{"formula": "monoclinic CuAl (112̄) contact to monoclinic Zn₂V₂O₇ (021)", "xc": "ML-r2SCAN+rVV10 with HSE06 band edges", "remark": "this method failed a lab check", "barrier height Φ_Bn [eV]": 0.30}
{"formula": "cubic ScNi₂ (100) contact to tetragonal BaWO₄ (001)", "xc": "ML-r2SCAN+rVV10 with HSE06 band edges", "remark": "this method failed a lab check", "barrier height Φ_Bn [eV]": 1.24}
{"formula": "hexagonal Nb₂GaC (0001) contact to monoclinic MgGeO₃ (111̄)", "xc": "ML-r2SCAN+rVV10 with HSE06 band edges", "remark": "this method failed a lab check", "barrier height Φ_Bn [eV]": 0.58}
{"formula": "orthorhombic Cu₃Ge (100) contact to TiO₂ (112) [I4₁/amd]", "xc": "ML-r2SCAN+rVV10 with HSE06 band edges", "remark": "this method failed a lab check", "barrier height Φ_Bn [eV]": 0.23}
{"formula": "tetragonal Zr₂Ni (110) contact to orthorhombic CaPtO₃ (001)", "xc": "ML-r2SCAN+rVV10 with HSE06 band edges", "remark": "this method failed a lab check", "barrier height Φ_Bn [eV]": 1.37}
{"formula": "cubic Ag (100) contact to cubic ZrCoBi (110)", "xc": "ML-r2SCAN+rVV10 with HSE06 band edges", "remark": "this method failed a lab check", "barrier height Φ_Bn [eV]": 0.65}
{"formula": "P4/mmm CoPt(100) on Pn-3m SiC2N4(100)", "xc": "ML-r2SCAN+rVV10 with HSE06 band edges", "remark": "this method failed a lab check", "barrier height Φ_Bn [eV]": 3.32}
{"formula": "cubic AuZn (100) contact to cubic SrS (100)", "xc": "ML-r2SCAN+rVV10 with HSE06 band edges", "remark": "this method failed a lab check", "barrier height Φ_Bn [eV]": 0.89}
{"formula": "cubic Pt (111) contact to rhombohedral BaNiF₆ (112̄0)", "xc": "ML-r2SCAN+rVV10 with HSE06 band edges", "remark": "this method failed a lab check", "barrier height Φ_Bn [eV]": 0.52}
{"formula": "hexagonal Ti (0001) contact to cubic SnF₃ (110)", "xc": "ML-r2SCAN+rVV10 with HSE06 band edges", "remark": "this method failed a lab check", "barrier height Φ_Bn [eV]": 1.12}
{"formula": "monoclinic CuAl (112̄) contact to tetragonal CdSiAs₂ (110)", "xc": "ML-r2SCAN+rVV10 with HSE06 band edges", "remark": "this method failed a lab check", "barrier height Φ_Bn [eV]": 0.65}
{"formula": "Pm-3m TbZn(110) on I4/mmm La2O2Te(103), fit 4", "xc": "ML-r2SCAN+rVV10 with HSE06 band edges", "remark": "this method failed a lab check; 4f levels left out", "barrier height Φ_Bn [eV]": 0.83}
{"formula": "tetragonal Ni₃P (100) contact to cubic Sc₂O₃ (110)", "xc": "ML-r2SCAN+rVV10 with HSE06 band edges", "remark": "this method failed a lab check", "barrier height Φ_Bn [eV]": 2.24}
{"formula": "Fm-3m Cu(111) on P21/c CaTiSiO5(100)", "xc": "ML-r2SCAN+rVV10 with HSE06 band edges", "remark": "this method failed a lab check", "barrier height Φ_Bn [eV]": 0.58}
{"formula": "P-31m Ta2N(10-10) on C2/m MgV2O6(001)", "xc": "ML-r2SCAN+rVV10 with HSE06 band edges", "remark": "this method failed a lab check", "barrier height Φ_Bn [eV]": 0.50}
{"formula": "Pnma Co2Si(001) on R-3m Bi2Se3(0001)", "xc": "ML-r2SCAN+rVV10 with HSE06 band edges", "remark": "this method failed a lab check", "barrier height Φ_Bn [eV]": -0.63}
{"formula": "cubic LaPt₂ (100) contact to cubic SrF₂ (111)", "xc": "ML-r2SCAN+rVV10 with HSE06 band edges", "remark": "this method failed a lab check", "barrier height Φ_Bn [eV]": 2.21}
{"formula": "Pnma Ni2Si(001) on F-43m BP(100)", "xc": "ML-r2SCAN+rVV10 with HSE06 band edges", "remark": "this method failed a lab check", "barrier height Φ_Bn [eV]": 1.32}
{"formula": "monoclinic TaS₃ (102̄) contact to orthorhombic SrIn₂O₄ (001)", "xc": "ML-r2SCAN+rVV10 with HSE06 band edges", "remark": "this method failed a lab check", "barrier height Φ_Bn [eV]": 0.81}
{"formula": "hexagonal AuSn (0001) contact to rhombohedral MgCN₂ (011̄2)", "xc": "ML-r2SCAN+rVV10 with HSE06 band edges", "remark": "this method failed a lab check", "barrier height Φ_Bn [eV]": 2.65}
{"formula": "cubic PaAs (100) contact to orthorhombic AgCu₂PS₄ (110)", "xc": "ML-r2SCAN+rVV10 with HSE06 band edges", "remark": "this method failed a lab check", "barrier height Φ_Bn [eV]": 1.13}
{"formula": "tetragonal Zr₅Te₄ (100) contact to orthorhombic Ba₂In₂O₅ (100)", "xc": "ML-r2SCAN+rVV10 with HSE06 band edges", "remark": "this method failed a lab check", "barrier height Φ_Bn [eV]": 0.07}
{"formula": "cubic MgAu (110) contact to rhombohedral ScBO₃ (101̄4)", "xc": "ML-r2SCAN+rVV10 with HSE06 band edges", "remark": "this method failed a lab check", "barrier height Φ_Bn [eV]": 1.61}
{"formula": "orthorhombic V₂C (110) contact to rhombohedral RbDyS₂ (0001)", "xc": "ML-r2SCAN+rVV10 with HSE06 band edges", "remark": "this method failed a lab check; 4f levels left out", "barrier height Φ_Bn [eV]": 2.73}